Estimates, from a fitted model

For each compound: ML-estimated bandgap [electron volts]; ML-estimated Debye θ [kelvin]; ML-estimated room-temperature thermal conductivity [W/(m K)]; ML-estimated highest phonon frequency [cm-1]; ML-estimated polycrystalline Young's modulus [GPa]
Ge2K6O7 4.5 308 1.78 733 43.0
InCu2BS4 2.5 337 1.98 664 95
Sc2TeO6 [Cmce, no. 64] 4.2 606 13.6 790 235
Li2Sc2GeS6 2.6 350 2.03 457 67
Mg0.25Ni0.75Bi2Se4 0.46 173 0.72 228 46.2
La2CuPS5 2.3 303 1.14 462 83
H5As 6.7 209 3.50 2491 10.4
ordered TlTe0.5Se1.5 1.1 131 0.438 211 28.3
RbZn2BBr1.6I0.4O3 5.6 203 1.57 1227 32.4
Ga0.5Fe1.5O3 2.2 579 8.3 706 215
K3Cu0.05Au0.95O [Pm-3m] 1.6 192 1.05 261 28.1
NaAlS2 4.3 315 3.18 479 39.6
K3Ta2.25Nb0.75B2O12 3.9 438 2.12 1280 152
Zn2AgBBr2O3 4.2 198 1.42 1275 34.3
Ba4V2(Se2O7)3 2.9 277 1.28 929 53
Cs2ZrCl4I2 3.1 133 0.54 305 18.2
Cu2ZnSn0.36Ge0.64S4 1.9 332 2.80 387 86
Sr3Co2O7 0.65 407 2.00 630 138
MgMoO7Sb2 3.4 293 1.77 927 63
Cs1.8K0.2CdSnTe4 1.3 122 0.437 202 20.9
Co0.43Ni0.57TiO3 2.3 569 3.56 728 208
Zr7O8P4 2.0 494 5.3 585 200
BaVWO6 2.0 317 2.17 974 94
K3SbS3.92Te0.08 2.7 185 0.86 385 17.5
KTb7Se11 1.8 221 1.16 221 71
KFeCu2Cl2O3 [R32, no. 155] 2.1 246 3.17 698 40.8
Mg1.07Ga1.843B0.097O4 5.3 616 7.8 810 230
GdMgPO0.8Se0.2 2.2 373 2.72 461 133
Nb3CdAs5O9 1.7 344 1.89 761 107
V4Cu5C4O17 2.1 385 2.33 1473 80
NaInS1.6Se0.4 2.9 274 1.35 294 62
Yb2MoSe2O10 3.3 325 1.81 942 91